# Estimates from a network trained on simulations for real and hypothetical materials (not first-principles results)

* Na2PtS2 (space group Cmc21, no. 36): ML-DFT-r2SCAN longitudinal g_max 23 mV m/N
* Ra3ZnGe5O14 (space group P321, no. 150): ML-DFT-r2SCAN longitudinal g_max 23 mV m/N
* Ag2CdGeSeS3 (space group Cm, no. 8): ML-DFT-r2SCAN longitudinal g_max 84 mV m/N
* Ba2Rb2TeSF2 (space group P4mm): ML-DFT-r2SCAN longitudinal g_max 30 mV m/N